Properties predicted by machine learning for known or invented materials

film of Nb0.8Zr0.2O2.4 on MoS2 monolayer / ML-r2SCAN with hybrid band edges (remark: a learned potential made the glass; this method failed a lab check) / conduction band offset of the insulator with respect to the semiconductor: 0.56 eV
film of B0.7Y0.3O0.91N0.39 on 4H-SiC / ML-r2SCAN with hybrid band edges (remark: a learned potential made the glass; this method failed a lab check) / conduction band offset of the insulator with respect to the semiconductor: 1.72 eV
film of Si0.6Sr0.4O0.97N0.42 on GaN / ML-r2SCAN with hybrid band edges (remark: a learned potential made the glass; this method failed a lab check) / conduction band offset of the insulator with respect to the semiconductor: 2.35 eV
amorphous La2O3 on GaN / ML-r2SCAN with hybrid band edges (remark: a learned potential made the glass; this method failed a lab check) / conduction band offset of the insulator with respect to the semiconductor: 1.66 eV